These calculated values have been blurred a little, so none is exact

## α-Ge, (B_Ge + V_Ge) complex
approximate HSE results
ε(−1/−2) − Ev: 0.83 eV

## hexagonal La2O3 [P-3m1], N on O's site next to Y on La's site
approximate HSE results
remark: the host may rearrange around N_O–Y_La(+5); N_O–Y_La(+5) may not be converged; the host may rearrange around N_O–Y_La(+4)
ε(+5/+4) − Ev: 1.32 eV

## monoclinic ZrO2, (Al_Zr + V_O) complex
approximate HSE results
remark: at or just beyond a band edge in HSE06
ε(−1/−2) − Ev: 5.22 eV

## zincblende GaAs [F-43m, no. 216], (Be_Ga + V_Ga) complex
approximate HSE results
remark: Be_Ga–v_Ga can rearrange into a lower defect
ε(−3/−4) − Ev: 0.86 eV